Compound; Theory; Remark; Predicted Tauc gap [eV]
amorphous Si49P25Na14B12 oxide; ML-r2SCAN with HSE06's shift; "a learned potential made the glass; this method failed a lab check"; 7.3